Formula; Space group; Case; Method; Remark; Result
amorphous Ni57Sr43 oxynitride with 11% N; -; -; ML-r2SCAN; a learned potential made the glass; εs 13
Zr3NaTe6; P-3m1; -; ML-r2SCAN; -; G 17 GPa
Bi3LaTe6; P2_1/m; -; ML-HSE06; -; heat of formation -0.6 eV atom⁻¹
Zn (0001) on ilmenite-structured MgTiO3 (0001); -; -; ML-r2SCAN+rVV10; this method failed a lab check; separation work 0.7 J/m^2
Au3In3Si10P12; R3m; -; ML-r2SCAN+rVV10; -; bulk modulus B0 87 GPa
Ga2CaAs2O7; R-3c; -; ML-r2SCAN; -; estimated E_gap 4.4 eV
Al2K2P2O7; P-3m1; T = 300 K; ML-r2SCAN; -; κL (isotopically pure) 2.6 W/m-K
Ni3Ta2S8; Pbam; Be incorporated on the Ni sublattice; ML-HSE06; further charges may be stable; E(+1/0) - E_VBM 0.2 eV
V4EuFr2O12; P4/mmm; -; ML-r2SCAN; -; plasma frequency 0.3 eV
Rh12Co2Mg; R-3m; -; ML-r2SCAN; -; heat of formation 0.0 eV atom⁻¹
GeTe; R3m; F incorporated on the Te sublattice; ML-DD-RSH-CAM; further charges may be stable; E(+1/0) - E_VBM 0.5 eV
SiNiTeO6; P-1; -; ML-r2SCAN; -; heat of formation -1.7 eV atom⁻¹